Machine-learning estimates, not calculations

formula; space group; system; functional; remark; result
α-quartz SiO2; -; As occupying one Si site immediately neighbouring a single Fe interstitial; ML-HSE06; -; complex binding energy for total charge +2 -1.18 eV
β-Si3N4; -; Ca occupying one Si site next to Si on the N sublattice; surrogate HSE06; shallow levels aren't counted; location of ε(-1/-3) above the valence band edge 4.48 eV
4H-SiC; P63mc; F replacing a C atom paired with a C interstitial; ML-predicted HSE06; -; complex binding energy with E_F at mid-gap 4.32 eV
zinc-blende InP; -; complex of Ta at an In site and substitutional Zn on the In sublattice; surrogate HSE06; -; complex binding energy, Ta_In(+1) + Zn_In(-1) → Ta_In–Zn_In(0) 0.32 eV